HgRh2S4 in Fd-3m by ML-DFT (r2SCAN) → effective mass of electrons 0.34 mₑ
TaTl3O4 in P6_3mc, No. 186 by ML-PBE0 → static k value 11.8